A fitted model's guesses for materials that may not exist (not first-principles results)

MgZn3Te4 (P-43m, #215), (311)-oriented surface, from the bulk band edges; ML-r2SCAN+rVV10; ionization energy 5.60 eV
Zn2BeTe3 (Cmc21, #36), (110)-oriented surface, from the bulk band edges; ML-r2SCAN+rVV10; ionization energy 5.36 eV
Sn2TiO4 (Fd-3m, #227), (111)-oriented surface, from the bulk band edges; ML-r2SCAN+U; ionization energy 4.73 eV
Ra2ZrSnO6 (Fm-3m), (331) surface, from the bulk band edges; ML-DFT-r2SCAN; ionization energy 5.79 eV
Sr3Al2S6 (C2/c, #15), (10-1)-oriented surface, from the bulk band edges; ML-DFT-r2SCAN; ionization energy 4.99 eV
Cd4HgTe5 (I-4, #82), (100)-oriented surface, from the bulk band edges; ML-r2SCAN+rVV10; ionization energy 5.41 eV
B2SeS2 (C2/c, #15), (001)-oriented surface, from the bulk band edges; ML-r2SCAN+rVV10; ionization energy 5.81 eV
Y2TiWO8 (C2, #5), (041)-oriented surface, from the bulk band edges; ML-DFT-HSE06; ionization energy 8.21 eV